Machine-learning estimates, not calculations

sphalerite (ZnS), La substituting for Zn neighboring H in an interstitial position by surrogate HSE06 hybrid DFT -> binding energy (positive if they attract) (La_Zn(+1) + H_i(+1) → La_Zn–H_i(+2)) -0.2 eV
theta-Al2O3, Hf substituting for Al neighboring Na substituting for Al by estimated HSE06 hybrid DFT -> binding energy (positive if they attract) (Hf_Al(+1) + Na_Al(0) → Hf_Al–Na_Al(+1)) 0.4 eV
monoclinic HfO2 in No. 14, Re substituting for Hf neighboring Cu in an interstitial position by estimated HSE06 hybrid DFT -> binding energy (positive if they attract) (Re_Hf(-2) + Cu_i(-1) → Re_Hf–Cu_i(-3)) 0.69 eV
monoclinic ZrO2 in P21/c, Sc on Zr's site next to interstitial Na by surrogate HSE06 hybrid DFT -> binding energy (positive if they attract) (Fermi level at the host's own trapped hole's level) 0.13 eV
3C-SiC in F-43m, Pd on C's site next to interstitial Be by ML-predicted HSE06 hybrid DFT -> binding energy (positive if they attract) (between neutral defects) 3.62 eV
α-quartz SiO2, Y substituting for Si neighboring interstitial O by surrogate HSE06 hybrid DFT -> binding energy (positive if they attract) (Fermi level at the valence band's top) 1.85 eV
bixbyite In2O3 in Ia-3, La on In's site next to P on O's site by ML-estimated HSE06 hybrid DFT -> binding energy (positive if they attract) (La_In(0) + P_O(-1) → La_In–P_O(-1)) -0.38 eV
hafnon (HfSiO4), Mg substituting for Hf neighboring Ta substituting for Si by ML-estimated HSE06 hybrid DFT -> binding energy (positive if they attract) (between neutral defects) 5.37 eV